Approximate values from a learned model for known or invented materials:

a-PbO–Sc$_2$O$_3$ (94.7 mol% PbO, 5.3 mol% Sc$_2$O$_3$); ML-r2SCAN with HSE06's shift (remark: a learned potential made the glass; this method failed a lab check); estimated optical band gap (Tauc): 2.63 eV
a-Si$_{0.57}$Sr$_{0.31}$B$_{0.12}$O$_{1.29}$N$_{0.23}$; ML-r2SCAN+rVV10 (remark: a learned potential made the glass); tensile modulus: 67 GPa
NpCu4AgWAuO8 in C2/c, (10-1) surface; ML-r²SCAN; specific surface energy: 0.54 J/m^2
Al$_{11}$Li$_6$O$_{22}$Rb$_5$ in C2, monoclinic; ML-r²SCAN; electronic contribution to the dielectric constant: 2.61